formula, symmetry, system, functional, ionization energy [eV]
LiZn4BN4, Pmmn, (021)-oriented surface, ML-r²SCAN, 3.84